{"formula": "amorphous Al79Hf14Ga7 oxynitride with 32% N", "xc": "ML-r2SCAN+rVV10", "remark": "a learned potential made the glass", "Young's modulus E [GPa]": 175}
{"formula": "Cr21Co4Ge2B2", "sg": "Fm-3m", "xc": "ML-r2SCAN", "mean linear CTE at 300 K [×10⁻⁶ K⁻¹]": 11.3}
{"formula": "Pt3Mo gate electrode on ZrO2, interfacial oxygen 2 nm⁻²", "xc": "ML-r2SCAN", "remark": "a learned potential made the glass", "unrelaxed work of separation [J/m²]": 2.69}
{"formula": "InAs/In0.3125Al0.6875As0.6875Sb0.3125 interface, coherently strained to (001)-oriented GaSb", "xc": "ML-HSE06 + SOC", "remark": "this method failed a lab check", "valence band offset Ev(InAs) − Ev(In0.3125Al0.6875As0.6875Sb0.3125) [eV]": -0.08}
{"formula": "Zn2Ga9Co3Ag2", "sg": "P4mm", "xc": "ML-r2SCAN", "estimated bandgap [eV]": 0.00}
{"formula": "W5Si3/In2AsP (001) Schottky contact", "xc": "ML-r2SCAN", "specific interfacial energy [J/m²]": 1.34}
{"formula": "Ba5Sn3", "sg": "I4/mcm", "case": "barium vacancy diffusion, path: the easiest", "xc": "ML-r2SCAN on a learned potential's paths", "migration energy [eV]": 0.50}
{"formula": "CuPd(110) on La-ended La2SiO5(010) (X1 oxyorthosilicate structure)", "xc": "ML-r2SCAN+rVV10 with HSE06 band edges", "n-type SBH [eV]": 2.89}